These notes report only estimates from a machine-learned model of what the named methods would give, not calculations or measurements. Some random noise has been added.

Checked the ML-HSE06 binding energy (neutral pair relative to its separate neutral parts, positive if bound) for a pair of adjacent defects in SiGe comprising one Sr atom in place of a host Ge atom and Co substituting for Si and got about 1.85 eV.
According to ML-r2SCAN, the segregation energy (negative when the best interface site is more stable than a site inside the semiconductor) for In on the Ge sublattice located at the Ge(111)/ScGe (CrB type) boundary (remark: an idealized interface) equals about -0.7 eV.
As for Ba on the Ge sublattice adjacent to one Cl atom in an interstitial position in GeO2 (P42/mnm) (remark: all defects neutral), the defect-defect binding energy with ML-HSE06 comes out at 2.8 eV.
We consider Na substituting for Si directly beside one Ni atom in place of a host Si atom in SiGe, ordered as zinc blende (the real alloy is random), for which the ML-HSE06 pair stabilization energy (energy saved by combining two neutral defects into a neutral complex) is about 0.77 eV.
In the ML-r2SCAN description of the Ga_Si substitutional defect located at the Si(001)/PdGa5 (relaxed from COD 1522867) boundary (remark: an idealized interface), the best-site segregation energy is -0.7 eV.
For a layer of Co(0001) on a substrate of Ti-ended PbTiO3(100) (tetragonal perovskite structure) with P at a dose of 1.2e15 cm^-2 sandwiched between them (remark: not checked against measurements), the relaxed separation work (lower of the values for leaving the impurity on the film or on the substrate) at the ML-r2SCAN level of theory is 0.3 J/m2.
This section concerns a film of Pd(001) on ζ-Fe2N-type W2C(111) with O at 9.2 atoms per nm² at the interface (remark: this method has passed no lab check, and failed one on pairs that react), whose work of adhesion (energy per area to part the interface into relaxed surfaces, leaving the impurity where the energy is lower) in ML-r2SCAN+rVV10 is about 1.50 J/m².
ML-HSE06 puts the trap binding energy (last interstitial only, all species neutral, positive if trapped) for the defect in silicon made by adding an extra C atom between lattice sites to a single S3V defect at 1.2 eV.
ML-HSE06 binding energy (neutral pair relative to its separate neutral parts, positive if bound) for the 1NN complex of C at an interstitial site with the As-on-Ti substitution in rutile TiO2: about 2.1 eV.
The binding energy of the added interstitial obtained with ML-HSE06 for an extra Hf atom between lattice sites bound to the vacancy-dopant cluster AsV in germanium (remark: all defects neutral) is 3.08 eV.
Here the pair stabilization energy (energy saved by combining two neutral defects into a neutral complex) for interstitial Na adjacent to P at a site normally held by N in BN (F-43m) is given by ML-HSE06 as 1.1 eV.
Here the work of separation (relaxed separated slabs minus the joined interface, per unit area, with the impurity on its preferred side) for the Rh(001)/In2O3(110) (bixbyite structure) junction incorporating O at 0.42 monolayer coverage (remark: this method failed a lab check: a work of adhesion's change between two substrates) is given by ML-r2SCAN+rVV10 as about 1.4 J/m2.
Next is a single Li interstitial at the junction of RhO2 (relaxed from COD 1538934) and SiGe(001) (remark: an idealized interface), where ML-r2SCAN puts the interfacial segregation energy at -1.58 eV.
Here the defect-defect binding energy for a complex of a single Bi atom replacing Si and the Hf_i defect at nearest-neighbour separation in SiGe (remark: all defects neutral) is given by ML-HSE06 as 0.1 eV.
Property: interface segregation energy (referenced to the dopant inside the semiconductor, negative if the best interface site attracts it); system: a single H interstitial at the plane of contact between SrSi and Ge(001) (remark: an idealized interface); ML-r2SCAN value: -0.9 eV.
Note on a complex of one Pt atom in place of a host W atom and substitutional F on the Se site at nearest-neighbour separation in monolayer WSe2: defect binding energy (pair and separate parts all uncharged, positive means bound) with ML-HSE06 is 2.8 eV.
Our ML-r2SCAN estimate of the bulk-to-interface segregation energy for one Bi atom in place of a host Ge atom placed at the GdSi (FeB type)-on-Ge(110) interface (remark: an idealized interface) is -1.8 eV.
The value we adopt for the ML-HSE06 defect-pair binding energy (all species neutral, positive for attraction) of a defect pair in zinc-blende GaP with an interstitial Hf atom next to an interstitial Mo atom is 1.4 eV.
